Surrogate-model predictions (not calculations).

We ran ML-r²SCAN on the interface between YPb2 and silicon(110), with interfacial Mg and found that its interface energy is 0.5 J/m².

When the interface between niobium carbide and gallium nitride (0001) is calculated with ML-r²SCAN, the interface energy is -0.1 J/m².